Predictions of a model fitted to DFT for materials that may not exist (not simulated directly).

Calculations on Rb2CuF2Cl2 (Cmce, no. 64) with ML-r²SCAN+rVV10 yield an effective hole mass of 3.9 m0.
With ML-r²SCAN+U, we obtain for Na4CoIrO6 (Pmmm, no. 47) an effective hole mass of 5.1 m0.